Estimates for ideal, clean interfaces

We ran estimated r²SCAN+rVV10 on Al(001)/4H-type SiC(11−20) (remark: this method failed its lab check) and found that its interfacial work of separation is 2.59 J m-2.

When Pm-3m PrCd(111) on Cmc21 Zn2PN3(100) is calculated with estimated r²SCAN+rVV10 (remark: this method failed a lab check: work of separation), the interfacial work of separation is 1.86 J m-2.

We ran estimated r²SCAN+rVV10 on a film of V(110) [Im-3m] on SrBi2Ta2O9(100) [Cmc21] (remark: this method failed a lab check: work of separation) and found that its interfacial work of separation is 4.55 J m-2.

When a film of SrSn(010) [Cmcm] on Ga2O3(0001) [R-3c] is calculated with estimated r²SCAN+rVV10 (remark: this method failed a lab check: work of separation), the interfacial work of separation is 1.93 J m-2.

When a film of Ta2Si(211) [I4/mcm] on Ge2ON2(100) [Cmc21] is calculated with estimated r²SCAN+rVV10 (remark: this method failed a lab check: work of separation), the interfacial work of separation is 3.25 J m-2.

We ran estimated r²SCAN+rVV10 on a film of Pd3S(001) [Cmcm] on PtSi(011) [Pnma] and found that its interfacial work of separation is 2.82 J m-2.

We ran estimated r²SCAN+rVV10 on P4/nmm SnO(001) on Pnma InSbS3(001) and found that its interfacial work of separation is 0.28 J m-2.

When P63/mmc InSe(0001) on Pnma PbBr2(001) is calculated with estimated r²SCAN+rVV10, the interfacial work of separation is 0.19 J m-2.